orthorhombic CrMnB₃ (Cmcm, no. 63)
functional: ML-r²SCAN
largest atomic moment: 2.38 μB

monoclinic BaZrAl₆Bi₂Te₉ (P2₁, no. 4)
functional: ML-r2SCAN+rVV10 shifted to the HSE06 gap
onset of direct absorption at 1 per μm: 1.71 eV

triclinic Fr₂S₂O₇ (P1, no. 1)
functional: ML-r²SCAN
density: 4.52 g/cm³

orthorhombic HIn(SeO₃)₂ (Pnma, no. 62)
functional: ML-r2SCAN + SOC
valence spin splitting: 0.00 meV

orthorhombic CaRuB₄ (Pbam, no. 55)
functional: ML-r²SCAN
transverse sound speed: 5.83 km/s

tetragonal La₄YBi₅ (I4/m, no. 87)
functional: ML-r2SCAN+rVV10
reflectance (dip in reflectance): 37.3 %

orthorhombic YRh₆Cu₆ (Immm, no. 71)
functional: ML-r²SCAN
width of hyperbolic range: 0.000 eV

orthorhombic La₁₀Sc₅Ta₂PC₁₅ (Immm, no. 71)
functional: ML-r²SCAN
vibrational free energy (50 K): 54.5 meV/atom

trigonal GaGeSbSe (P3m1, no. 156)
functional: ML-r2SCAN+rVV10 shifted to the HSE06 gap
refractive index at long wavelengths: 3.34

InGe3SbSe3S5 (Fdd2)
functional: ML-HSE06
refractive index: 2.68

hexagonal BaSr₂B₆O₁₂ (P-6, no. 174)
functional: ML-r2SCAN shifted to the HSE06 gap
refractive index at 589 nm (along c): 1.58

tetragonal sodium yttrium oxide (I4₁/amd, no. 141)
functional: ML-r²SCAN
longitudinal sound speed: 6.56 km/s

Ni2B9Bi (P4/mmm)
functional: ML-r²SCAN
least unscreened plasma energy over polarisations: 2.18 eV

Dy2S3 (P21/m), at 300 K
functional: ML-r²SCAN
lattice thermal diffusivity: 1.88 mm²/s

tetragonal V₂Mn₂Fe₂GeSi (P-4m2, no. 115)
functional: ML-r²SCAN
spin polarisation at Fermi level: -21 %

tetragonal BaPdAuAg₂ (P4/nmm, no. 129)
functional: ML-r²SCAN
interband ε2 (2 eV): 12.4

cubic SrCl₂(110)/tetragonal BaTiO₃(110) interface
functional: ML-r2SCAN+rVV10
interface dipole: -0.26 eV

orthorhombic FeP₂(010)/tetragonal K₂HgO₂(001) junction
functional: ML-r2SCAN+rVV10 with HSE06 band edges
conduction offset (film less substrate): -2.28 eV

Ba2Ga3Si12Pt11Au (Immm)
functional: ML-r²SCAN
elastic constant (C11): 229 GPa

orthorhombic molybdenum pentoxide (Cmmm, no. 65)
functional: ML-r²SCAN
Poisson ratio: 0.322

orthorhombic chromium niobate (Cmcm, no. 63), at a temperature of 300 K
functional: ML-r2SCAN+U
median speed (heat carriers): 3.54 km/s

orthorhombic KSCO (Pnma, no. 62), (210) facet, from the bulk band edges
functional: ML-r²SCAN
electron affinity: 1.77 eV

Nd3SbSe3 (R-3)
functional: ML-HSE06
remark: 4f levels left out
estimated least direct gap: 0.72 eV

tetragonal TaVPd₂ (P4/mmm, no. 123)
functional: ML-r²SCAN
cohesive energy with spin-orbit coupling: 5.39 eV/atom